# Estimates from a network trained on simulations for known or invented materials

Calculations on LiCaP in Imm2 (at 300 K) with ML-DFT (r2SCAN) yield an isotopically pure lattice thermal conductivity of 6 W/(m K).
With ML-r2SCAN+U, we obtain for Ti2Cr3Sb3PbO18 in P63mc (at 300 K) an isotopically pure lattice thermal conductivity of 5 W/(m K).
With ML-r2SCAN+rVV10, we obtain for Cd2AsCl in I-42d, tetragonal (temperature: 300) a mean lattice thermal conductivity with one isotope of each element at 300 K by the Boltzmann equation in r2SCAN of 0.7 W/(m K).
Calculations on lithium cobalt arsenate in I222, orthorhombic (at T = 300 K) with ML-r2SCAN+U yield an isotopically pure lattice thermal conductivity of 8 W/(m K).
Calculations on barium tungstate in Cmcm, orthorhombic with ML-DFT (r2SCAN) yield a mean lattice thermal conductivity with one isotope of each element at 300 K by the Boltzmann equation in r2SCAN of 3 W/(m K).
With ML-r2SCAN+rVV10, we obtain for the cesium magnesium silver sulfide CsMgAgS2 in Cmme, orthorhombic (at T = 300 K) an isotopically pure lattice thermal conductivity of 1.2 W/(m K).
With ML-DFT (r2SCAN), we obtain for the cesium cadmium arsenide CsCdAs in P4/nmm, tetragonal (temperature: 300) a mean lattice thermal conductivity with one isotope of each element at 300 K by the Boltzmann equation in r2SCAN of 1.3 W/(m K).
Calculations on the calcium ruthenium oxide CaRuO5 in Cc, monoclinic (at T = 300 K) with ML-DFT (r2SCAN) yield an isotopically pure lattice thermal conductivity of 1.8 W/(m K).